Estimates only: a machine-learned model predicted what each named method would give, and no value below is a calculation or measurement. Some random noise has been added.

Next is an overlayer of Bi(0001) on Al-ended V2AlC(0001) (211 MAX structure) with a sheet density of 2.6e14 N atoms per cm² at the buried interface (remark: not checked against measurements), where ML-estimated r2SCAN puts the interfacial work of separation at about 0.25 J/m².
The ML-estimated r2SCAN prediction for the separation energy per unit area (after relaxation, impurity kept on the side that minimizes the energy) of Cd(0001) on polar orthorhombic hafnia-type HfO2(110) with Cl impurities at 1.3e15 cm⁻² where the two meet (remark: not checked against measurements) is about 0.6 J/m2.
For a system consisting of C-ended WC(0001) (tungsten carbide structure) covered first with H at a dose of 1.1e15 cm^-2 and then with In(101) (remark: this method has passed no lab check, and failed one on pairs that react), the ML-estimated r2SCAN+rVV10 work of adhesion (energy per area to part the interface into relaxed surfaces, leaving the impurity where the energy is lower) is about 0.88 J/m2.
Checked the ML-estimated r2SCAN+rVV10 relaxed interfacial work of separation for a layer of Pt(001) on a substrate of Li2O(110) (antifluorite structure) with a sheet density of 1.1e15 H atoms per cm² sandwiched between them (remark: this method failed a lab check: a work of adhesion's change between two substrates) and got about 1.73 J/m2.
What does ML-estimated r2SCAN give for the relaxed film-substrate work of separation of NbC(110) (rock salt structure) coated with Au(111), with 0.85 ML of Cl at the boundary (remark: not checked against measurements)? 0.8 J/m².
Entry for an interface holding 2.8 atoms of Mn per square nanometre between Pt(111) and Ga2O3(100) (β-gallia structure) (remark: not checked against measurements): ML-estimated r2SCAN relaxed separation work = about 0.7 J/m².
We consider an overlayer of Cu(111) on RuO2(110) (rutile structure) with N at a dose of 8.9e14 cm^-2 at the buried interface (remark: this method has passed no lab check, and failed one on pairs that react), for which the ML-estimated r2SCAN+rVV10 relaxed work of adhesion is 1.17 J/m2.
System: Cd(0001)/B-ended Mo2B(001) (CuAl2 structure) with 2.5 C atoms per square nanometre between film and substrate (remark: this method has passed no lab check, and failed one on pairs that react); functional: ML-estimated r2SCAN+rVV10; relaxed work of adhesion: 1.6 J/m².
For an interface holding an amount of C equivalent to 1.50 ML between Bi(0001) and zircon-type YVO4(100) (remark: not checked against measurements), we find the ML-estimated r2SCAN relaxed separation work to be 0.2 J/m².
Note on the Os(0001)-on-rhenium diboride-type ReB2(11-20) interface carrying Si at a coverage of 0.82 ML (remark: not checked against measurements): work of separation (relaxed, with the impurity staying on whichever surface gives the lower energy) with ML-estimated r2SCAN is about 3.2 J/m².
In this work, the relaxed separation work (lower of the values for leaving the impurity on the film or on the substrate) for the NiAl(110)/rhombohedral perovskite-type LaAlO3(10-10) boundary decorated with 14.3 atoms of Al per square nanometre (remark: this method failed a lab check: a work of adhesion's change between two substrates) at the ML-estimated r2SCAN+rVV10 level is 1.23 J/m².
For ζ-Fe2N-type V2C(111) coated with Sr(111), with a sheet density of 1.1e15 H atoms per cm² at the boundary (remark: this method has passed no lab check, and failed one on pairs that react), ML-estimated r2SCAN+rVV10 gives the relaxed adhesion energy (work per area to split the interface, minimized over which surface keeps the impurity) as about 1.7 J/m².
This section concerns a film of In(101) on B-ended MgB2(0001) (aluminium diboride structure) with a sheet density of 1.2e15 F atoms per cm² at the interface (remark: this method has passed no lab check, and failed one on pairs that react), whose work of separation after relaxation in ML-estimated r2SCAN+rVV10 is 1.1 J/m2.
The entry for an interface holding 11.9 atoms of Cl per square nanometre between Cd(0001) and B-ended aluminium diboride-type ScB2(11-21) (remark: this method has passed no lab check, and failed one on pairs that react) records the ML-estimated r2SCAN+rVV10 interfacial work of separation as about 1.2 J/m2.
Here the relaxed work of adhesion for an overlayer of Al(111) on fluorite-type SrF2(110) with 2.8e14 atoms/cm² of Cl at the buried interface (remark: this method failed a lab check: a work of adhesion's change between two substrates) is given by ML-estimated r2SCAN+rVV10 as about 0.35 J/m2.
If ML-estimated r2SCAN is used for the Sb(0001)-on-rutile-type TiO2(110) interface carrying Cl at a coverage of 1.17 ML (remark: not checked against measurements), the resulting work of separation (relaxed, with the impurity staying on whichever surface gives the lower energy) is 0.13 J/m².
